{"formula": "glassy Bi30.1Pb12.3O57.5", "xc": "ML-r2SCAN with HSE06's shift", "remark": "a learned potential made the glass; this method failed a lab check", "estimated optical band gap (Tauc) [eV]": 2.9}